ML-r2SCAN+rVV10 gives the orthorhombic AuS2Br(010) surface [#20] a surface energy of 0.16 J/m2.
ML-r2SCAN+rVV10 with HSE06 band edges gives the Ca(111)/TaRuSb(110) interface (remark: this method failed a lab check) an electron barrier of 0.60 eV.
ML-r2SCAN with HSE06's shift predicts that amorphous Sb42Se20Al19S19 (remark: a learned potential made the glass; this method failed a lab check) has a predicted Tauc gap of 0.84 eV.
ML-r2SCAN, quasi-harmonic to first order gives orthorhombic CdPt3O6 [#65] a mean linear thermal expansion at 300 K by r2SCAN of 5.4 10⁻⁶/K.
ML-r2SCAN predicts that BaCo2GeC [Cmcm] has a formation energy of -0.07 eV/atom.
ML-r2SCAN with HSE06's shift gives glassy 60Al2O3·25.6GeO2·14.4SiO2 (remark: a learned potential made the glass; this method failed a lab check) a predicted Tauc gap of 4.98 eV.
ML-r2SCAN with HSE06 band edges gives Rb on Hf's site in RbHf2Sb3O12 [R-3c] (in the growth that favours it most) (remark: further charges may be stable) a formation energy with Fermi level in mid gap of 5.60 eV.
an ML model of the study of a defect (r2SCAN, against HSE06's band edges) gives interstitial H in Al2SiSe [I-42d] (remark: further charges may be stable) a defect's formation energy in mid-gap, under the growth that favours it of 1.36 eV.
ML-r2SCAN with HSE06 band edges gives Ge vacancy in GeS2 [I-42d] (remark: further charges may be stable) a transition level above valence band (0/-1) of 2.24 eV.
ML-r2SCAN+rVV10 predicts that amorphous Ga17Si5Se78 (remark: a learned potential made the glass) has a density of 4.28 g/cm³.
ML-r2SCAN predicts that a Ni3Ru electrode on HfO2, interfacial oxygen 7 nm⁻² (remark: a learned potential made the glass; this method failed a lab check) has an effective work function of 5.45 eV.
ML-r2SCAN gives Rb7ZnAlSi3O12 [P1] a formation energy of -2.48 eV/atom.
ML-r2SCAN gives monoclinic Ga2Fe2SiO8 [#12] a static dielectric constant of 13.6.
ML-r2SCAN predicts that monoclinic Zr5Nb6Ga3Pd [#10] has a shear modulus of 47.0 GPa.
ML-r2SCAN predicts that the (010) surface of TiTaB4 [Immm] has a surface energy of 3.16 J/m2.
ML-r2SCAN gives the tetragonal Si14Sb(111) surface [#136] a work function of 4.64 eV.
ML-r2SCAN gives orthorhombic NaLuTi2O6 [#31] an electron effective mass of 1.42 m_e.
ML-r2SCAN predicts that tetragonal Mg2SnO4 [#96] has a static dielectric constant of 8.1.
ML-r2SCAN+rVV10 with HSE06 band edges predicts that the Sr2Ta2O7(010)/Bi2MgO6(110) interface has a valence offset (film less substrate) of 0.48 eV.
ML-r2SCANh gives trigonal BiAlWO6 [#159] a static dielectric constant of 35.5.
ML-HSE06 gives the trigonal Ca2O(OH)2(10-12) surface [#164] (from the bulk band edges) an ionization potential of 5.61 eV.
ML-r2SCAN predicts that the v_O^0 defect in monoclinic Sc8RuV7O32 [#5] (O-rich chemical potentials) has a formation energy of 2.09 eV.
ML-r2SCAN+rVV10 with HSE06 band edges gives Cr on In's site in InP [F-43m] (in the growth that favours it most) (remark: further charges may be stable) a formation energy with Fermi level in mid gap of 1.60 eV.
ML-G0W0 with spin-orbit coupling gives orthorhombic Pb3ZnO4 [#36] a predicted band gap of 3.07 eV.